Approximate values from a learned model for materials that may not exist:

[ML-r2SCAN] ScCu₃Al₂ (P6/mmm), (112̄0) surface plane: work function = 4.3 eV
[ML-HSE06] Ca₃Y₄O₉ (R32): predicted band gap = 5.2 eV